Machine-learning estimates, not calculations

surrogate HSE06 gives a C_O substitution paired with an I atom occupying an O site in monoclinic HfO2 a binding energy for E_F pinned at the conduction band's bottom of 0.31 eV.